These calculated values have been blurred a little, so none is exact

We ran approximate HSE on the complex formed by a Be vacancy and a Li substitutional on Be in wurtzite BeO (remark: Li_Be–v_Be(+2) can rearrange into a lower defect; the host may rearrange around Li_Be–v_Be(+2); Li_Be–v_Be(+1) can rearrange into a lower defect; Li_Be–v_Be can rearrange into a lower defect) and found that its transition level ε(+/2+) measured from the VBM is -0.42 eV. When the complex formed by Li at an interstitial site and a La substitutional on Hf in monoclinic HfO2 is calculated with approximate HSE (remark: some electrons of La_Hf–Li_i(-1) may be the host's own), the pairing energy (energy released on pairing) for La_Hf^{-} + Li_i^{0} ⇌ (La_Hf–Li_i)^{-} is 0.4 eV. When F on O's site next to Sc on Mg's site in MgO (Fm-3m) is calculated with approximate HSE, the transition level ε(+/2+) measured from the VBM is 5.92 eV. When Mg on Al's site next to N on O's site in θ-Al2O3 (C2/m) is calculated with approximate HSE (remark: Mg_Al–N_O(+3) has rearranged away from the named sites; the host may rearrange around Mg_Al–N_O(+3)), the pairing energy (energy released on pairing) for Mg_Al^{0} + N_O^{3+} ⇌ (Mg_Al–N_O)^{3+} is 1.27 eV. We ran approximate HSE on interstitial O next to interstitial O in alpha-quartz SiO2 (P3221) and found that its pairing energy (energy released on pairing) for O_i^{-} + O_i^{-} ⇌ (O_i–O_i)^{2-} is 0.97 eV. When the complex formed by a Mn substitutional on Ga and a C substitutional on N in GaN is calculated with approximate HSE, the pairing energy (energy released on pairing) for C_N^{-} + Mn_Ga^{0} ⇌ (C_N–Mn_Ga)^{-} is 0.6 eV. We ran approximate HSE on the complex formed by substitutional Ge and substitutional Be in cubic diamond (C) (remark: at or just beyond a band edge in HSE06) and found that its transition level ε(0/+) measured from the VBM is -0.37 eV. When migration of the Ta interstitial in GeO2 (P3121) (α-quartz, 2+ charge state, unpaired electrons: 1) is calculated with approximate HSE (remark: In r2SCAN a form with the displaced host atom further from the guest, or the host further rearranged, lies up to 0.3 eV below the lowest compact form), the barrier to migration in the [0 0 1] direction is 1.08 eV. When the complex formed by a Si self-interstitial and substitutional In in Si is calculated with approximate HSE, the pairing energy (energy released on pairing) for neutral pair from neutral constituents is 1.21 eV. When the complex formed by a Ga substitutional on In and a Ga substitutional on In in bixbyite In2O3 (Ia-3) is calculated with approximate HSE, the pairing energy (energy released on pairing) for Ga_In^{0} + Ga_In^{0} ⇌ (Ga_In–Ga_In)^{0} is -0.28 eV. When the complex formed by a W substitutional on Mo and a Cl substitutional on S in 2H-MoS2 is calculated with approximate HSE, the transition level ε(0/+) measured from the VBM is 0.76 eV. We ran approximate r²SCAN on vacancy-mediated Sn diffusion on the Zr sublattice in ZrN (Fm-3m) (rock-salt) and found that its migration barrier in all three dimensions is 3.96 eV. We ran approximate HSE on Mg on Zr's site next to a vacancy of O in monoclinic ZrO2 (P21/c) and found that its transition level ε(2-/-) measured from the VBM is 4.68 eV. We ran approximate HSE on As on Si's site next to vanadium (V, which isn't a vacancy) on Si's site in 4H-SiC (P63mc) and found that its transition level ε(+/2+) measured from the VBM is -0.1 eV. We ran approximate HSE on the complex formed by H at an interstitial site and a Cl substitutional on O in cuprite (Cu2O) and found that its pairing energy (energy released on pairing) for p-type limit, EF = Ev is 0.27 eV. When the complex formed by a Mg substitutional on Si and a Ge substitutional on Si in β-Si3N4 is calculated with approximate HSE, the pairing energy (energy released on pairing) for Ge_Si^{0} + Mg_Si^{0} ⇌ (Ge_Si–Mg_Si)^{0} is 0.03 eV. We ran approximate r²SCAN on migration of the La interstitial in Y2O3 (Ia-3) (bixbyite, 3+ charge state) and found that its migration barrier in all three dimensions is 2.37 eV. We ran approximate HSE on Al on Ga's site next to a vacancy of In in InGaZnO4 (P2/m) (an ordered alloy) (remark: the host may rearrange around Al_Ga–v_In(0); Al_Ga–v_In(-2) can rearrange into a lower defect; Al_Ga–v_In can rearrange into a lower defect) and found that its transition level ε(2-/0) measured from the VBM is 1.14 eV. When the complex formed by a N vacancy and antisite O on the N sublattice in Si2N2O (Cmc21) is calculated with approximate HSE (remark: O_N–v_N(+4) can rearrange into a lower defect; O_N–v_N(+4) may not be converged; at or just beyond a band edge in HSE06), the transition level ε(2+/4+) measured from the VBM is -0.15 eV. When La on Zr's site next to N on O's site in HfZrO4 (Pc) (an ordered alloy) is calculated with approximate HSE (remark: La_Zr–N_O(+4) has rearranged away from the named sites; La_Zr–N_O(+4) may not be converged), the transition level ε(2+/4+) measured down from the CBM is 4.45 eV. We ran approximate HSE on C on As's site next to Te on As's site in zinc-blende GaAs (F-43m) and found that its pairing energy (energy released on pairing) for C_As^{-} + Te_As^{+} ⇌ (C_As–Te_As)^{0} is 0.65 eV. When N on O's site next to Zn on Sn's site in rutile SnO2 (P42/mnm) is calculated with approximate HSE (remark: N_O–Zn_Sn(+5) may not be converged; N_O(+4) may not be converged; the host may rearrange around N_O(+4)), the pairing energy (energy released on pairing) for N_O^{4+} + Zn_Sn^{+} ⇌ (N_O–Zn_Sn)^{5+} is 4.79 eV. We ran approximate HSE on the complex formed by an O vacancy and a Nb substitutional on Ti in antiferrodistortive SrTiO3 (remark: sensitive to the host's soft mode; the perfect host can distort, which the reference lacks) and found that its pairing energy (energy released on pairing) for neutral pair from neutral constituents is -0.78 eV. We ran approximate HSE on the complex formed by a Zn vacancy and an In substitutional on Zn in ZnSe and found that its pairing energy (energy released on pairing) for In_Zn^{+} + V_Zn^{-} ⇌ (In_Zn–V_Zn)^{0} is 0.58 eV. When a Cd substitutional on Al in AlN is calculated with approximate HSE, the transition level ε(-/0) measured from the VBM is 0.92 eV. We ran approximate HSE on the complex formed by a Mg substitutional on Zn and an Ag substitutional on Zn in ZnO and found that its pairing energy (energy released on pairing) for neutral pair from neutral constituents is 0.01 eV. We ran approximate HSE on Na on Ca's site next to Y on Ca's site in CaF2 (Fm-3m) and found that its pairing energy (energy released on pairing) for Na_Ca^{-} + Y_Ca^{+} ⇌ (Na_Ca–Y_Ca)^{0} is 0.24 eV. We ran approximate HSE on Si on Ga's site next to Te on P's site in zinc-blende GaP (F-43m) and found that its transition level ε(0/2+) measured from the VBM is 1.34 eV. When the complex formed by a N vacancy and a C substitutional on N in hexagonal BN is calculated with approximate HSE (remark: C_N–v_N(0) has rearranged away from the named sites; C_N–v_N(-1) has rearranged away from the named sites), the transition level ε(-/0) measured from the VBM is 4.16 eV.